These calculated values have been blurred a little, so none is exact

## wurtzite aluminum nitride (No. 186), complex formed by the hydrogen interstitial and a hafnium substitutional on aluminum
approximate HSE06 hybrid DFT results
transition level above valence band (+2/0): 2.78 eV

## beta-gallium oxide, complex formed by a gallium monovacancy and a nitrogen substitutional on oxygen
approximate HSE06 hybrid DFT results
remark: N_O–v_Ga(+1) can rearrange into a lower defect; N_O–v_Ga can rearrange into a lower defect
transition level above valence band (+1/-3): 3.18 eV